Estimated by a model fitted to DFT

{"formula": "Pm-3m HoHg(110) on Cmcm ScSi(010)", "xc": "ML-estimated r2SCAN+rVV10", "work of separation [J/m²]": 1.94}